These calculated values have been blurred a little, so none is exact

crystal & system & theory & remark & result \\
\hline
bixbyite yttrium oxide & Ge–vacancy defect pair ($\mathrm{Ge_{Y}}$–$\mathrm{Vac_{Y}}$) & approximate HSE06 & Ge_Y–v_Y(+2) can rearrange into a lower defect; the host may rearrange around Ge_Y–v_Y(+2); a lower state of Ge_Y–v_Y(+2) may be missing; the host may rearrange around v_Y(+1) & association energy for ($\mathrm{Ge_{Y}}$–$\mathrm{Vac_{Y}}$)[2+] from $\mathrm{Ge_{Y}}$[+] + $\mathrm{Vac_{Y}}$[+] (positive means attraction) 0.81 eV \\
aluminum nitride & Mg–vacancy defect pair ($\mathrm{Mg_{Al}}$–$\mathrm{Vac_{Al}}$) & approximate HSE06 & Mg_Al–v_Al(-4) may not be converged; Mg_Al–v_Al can rearrange into a lower defect; v_Al can rearrange into a lower defect & association energy for ($\mathrm{Mg_{Al}}$–$\mathrm{Vac_{Al}}$)[4-] from $\mathrm{Mg_{Al}}$[-] + $\mathrm{Vac_{Al}}$[3-] (positive means attraction) -1.28 eV \\
zinc-blende silicon carbide & B–vacancy defect pair ($\mathrm{B_{C}}$–$\mathrm{Vac_{C}}$) & approximate HSE06 & - & association energy for ($\mathrm{B_{C}}$–$\mathrm{Vac_{C}}$)[+] from $\mathrm{B_{C}}$[-] + $\mathrm{Vac_{C}}$[2+] (positive means attraction) 1.12 eV \\